All results below come from a machine-learned surrogate that estimates what the named method would give; none is a calculation or measurement. Some random noise has been added.

Based on ML-estimated r2SCAN, the best-site segregation energy (interface minus semiconductor interior) for the VPt/SiGe(110) interface with an interstitial Mo atom (remark: an idealized interface) is estimated at -2.3 eV.
The defect binding energy (pair and separate parts all uncharged, positive means bound) that ML-estimated HSE06 assigns to one Cu atom in place of a host Ge atom as a nearest neighbour of substitutional Ru on the Ge site in GeO2 (P3121) is 2.11 eV.
If you need the interface segregation energy (referenced to the dopant inside the semiconductor, negative if the best interface site attracts it) for the S_Si substitutional defect at the interface of SiGe(001) with an overlayer of Ti3Rh5 (remark: an idealized interface), ML-estimated r2SCAN gives -2.0 eV.
Property: film-substrate work of separation (including relaxation, with the impurity remaining on the surface where it is more stable); system: In(101) on Nb-ended NbB2(0001) (aluminium diboride structure) with H at 5.3 atoms per nm² trapped beneath the film (remark: not checked against measurements); ML-estimated r2SCAN value: 1.7 J/m2.
Question: For the In_Ge substitutional defect at the interface between NiGa (CsCl type) and Ge(001) (remark: an idealized interface), what is the interface segregation energy (referenced to the dopant inside the semiconductor, negative if the best interface site attracts it) in ML-estimated r2SCAN? Answer: -0.8 eV.
For the binding energy (drop in energy from two distant neutral defects to one neutral pair) for a defect pair in silicon with the Hf_Si substitutional defect next to an extra N atom between lattice sites, the ML-estimated HSE06 value is 2.1 eV.
For the segregation energy (energy change on moving the dopant from inside the semiconductor to its most stable interface site) for the Zr2Cu/Si(001) heterointerface hosting an extra B atom between lattice sites (remark: an idealized interface), the ML-estimated r2SCAN value is about -4.4 eV.
Question: For the W(110)/molybdenum disilicide-type MoSi2(101) boundary decorated with S at 4.3 atoms per nm² (remark: this method has passed no lab check, and failed one on pairs that react), what is the impurity-modified work of separation in ML-estimated r2SCAN+rVV10? Answer: 2.4 J/m2.
Entry for substitutional N on the O site with the Cr interstitial as its nearest neighbour in ZrSiO4: ML-estimated HSE06 binding energy (cost of moving the two defects far apart, all species neutral) = 4.67 eV.
Using ML-estimated r2SCAN+rVV10, we find that the interfacial work of separation for the Nb(110)-on-rock salt-type TiN(110) interface carrying B impurities at 6.8e14 cm⁻² (remark: this method has passed no lab check, and failed one on pairs that react) is about 4.3 J/m2.
The segregation energy (minimum dopant energy over interface sites minus its energy within the semiconductor) that ML-estimated r2SCAN assigns to the H_i defect at the buried interface of amorphous ScTaO4-covered Si(001) (remark: an idealized interface; a learned potential made the glass) is about -1.07 eV.
The ML-estimated HSE06 result for the complex binding energy (sum of the two neutral formation energies minus that of the neutral pair) of monolayer MoTe2 with H substituting for Mo sitting right next to one Cr atom adsorbed on the sheet is 2.7 eV.
Within ML-estimated r2SCAN, the interfacial dopant segregation energy for an interface between Zr2Si and Ge(111) containing the N interstitial (remark: an idealized interface) comes to -4.1 eV.
The entry for a complex of a single Na interstitial and substitutional Ni on the In site at nearest-neighbour separation in In0.5Ga0.5As, with In and Ga in alternate (001) planes (the real alloy is mostly random) records the ML-estimated HSE06 complex binding energy (sum of the two neutral formation energies minus that of the neutral pair) as 0.5 eV.
For the work of separation (relaxed separated slabs minus the joined interface, per unit area, with the impurity on its preferred side) for Co(0001) in contact with tetragonal zirconia-type ZrO2(101) across an interface containing O at 4.4 atoms per nm² (remark: not checked against measurements), the ML-estimated r2SCAN value is 1.2 J/m².
For the defect in Ge (Fd-3m) made by adding F at an interstitial site to the Si3V cluster, ML-estimated HSE06 gives the sequential binding energy (energy with which the preformed neutral cluster holds one further neutral interstitial) as 2.12 eV.
